Li4CoPoO6 [C2], (130) surface, from the bulk band edges
functional: ML-HSE06
ionisation energy: 6.1 eV

Ni<sub>5</sub>Ga<sub>3</sub>/AlN(0001)
functional: ML-r²SCAN with HSE06 band edges
remark: this method failed a lab check
barrier height Φ<sub>Bn</sub>: 2.6 eV

BAl<sub>4</sub>As<sub>5</sub> [#4], (102) facet
functional: ML-r²SCAN+rVV10
ionisation energy: 5.4 eV

NaAsSe [#4], (001) facet
functional: ML-r2SCAN
surface energy σ: 0.2 J m⁻²

HoPdBi [F-43m]
functional: ML-r2SCAN
remark: 4f levels left out
predicted band-gap energy: 0.1 eV

CrNiPdPt [#119]
functional: ML-r2SCAN
formation energy per atom: -0.2 eV per atom

amorphous Si57Al43 oxynitride with 40% N
functional: ML-r²SCAN+rVV10
remark: a learned potential made the glass
density (d): 2.9 g cm⁻³

CaB<sub>3</sub>Ga<sub>2</sub> [#191], neutral vacant boron site (Va<sub>B</sub>), B-rich
functional: ML-r2SCAN
formation energy E<sub>f</sub>: 1.1 eV

tin diselenide (SnSe<sub>2</sub>) [#164], aluminum on the tin site (Al<sub>Sn</sub>)
functional: ML-HSE06
remark: further charges may be stable
(0/−) acceptor level above the valence band: 0.4 eV

Ba<sub>2</sub>TiSiP<sub>4</sub> [#115]
functional: ML-r²SCAN+rVV10
incompressibility: 60 GPa

a-AlSiON (25 at.% Al, 16 at.% Si, 37.7 at.% O and 21.2 at.% N)
functional: ML-r2SCAN
remark: a learned potential made the glass
predicted band gap including tail states: 3.3 eV

Rb<sub>4</sub>La<sub>3</sub>USi<sub>2</sub>S<sub>13</sub> [#225]
functional: ML-r²SCAN+rVV10
conduction-band effective mass: 6 mₑ

CsAg(NpO<sub>4</sub>)<sub>2</sub> [#139]
functional: ML-HSE06
predicted band-gap energy: 1.9 eV

amorphous silicon barium zirconium oxide (Ba/(Si+Ba+Zr) = 0.31, Zr/(Si+Ba+Zr) = 0.3)
functional: ML-r²SCAN+rVV10
remark: a learned potential made the glass
density (d): 4.3 g cm⁻³

Ag<sub>3</sub>AlP<sub>2</sub> [#72], oxygen on the phosphorus site (O<sub>P</sub>)
functional: ML-r²SCAN+rVV10 with HSE06 band edges
remark: further charges may be stable
(+/0) donor level above the valence band: 0.7 eV

Ba<sub>5</sub>Sn<sub>2</sub>Sb [#216], (100) facet
functional: ML-r2SCAN
surface energy σ: 0.4 J m⁻²

TiFeRuSi [#216], aluminum on the silicon site (Al<sub>Si</sub>)
functional: ML-DD-RSH-CAM
remark: further charges may be stable
(0/−) acceptor level above the valence band: 0.0 eV

KNa(OH)<sub>2</sub> [#140]
functional: ML-r2SCAN
predicted band-gap energy: 4.5 eV

Rb<sub>2</sub>SnSeSO [#12]
functional: ML-r²SCAN+rVV10
formation energy per atom: -1.3 eV per atom

full-Heusler Co<sub>2</sub>FeAl(110) on orthorhombic InGaN<sub>2</sub>(100) [wurtzite (11-20)]
functional: ML-r²SCAN+rVV10 with HSE06 band edges
remark: this method failed a lab check
barrier height Φ<sub>Bn</sub>: -0.1 eV

a-SiGeBaON (19.7 at.% Si, 17 at.% Ge, 1.9 at.% Ba, 33.8 at.% O and 27.6 at.% N)
functional: ML-r²SCAN+rVV10
remark: a learned potential made the glass
E: 109 GPa

La<sub>3</sub>YO<sub>6</sub> [#148]
functional: ML-r2SCAN
average linear thermal expansivity at T = 300 K: 7 ×10⁻⁶ K⁻¹

TiZn8Ag8Bi4Au7 [P4/mmm]
functional: ML-r2SCAN
incompressibility: 95 GPa

hexagonal LaCu<sub>2</sub>(0001) grown on B2 TmTl(110)
functional: ML-r²SCAN+rVV10
remark: this method failed a lab check
work of separation: 2.4 J m⁻²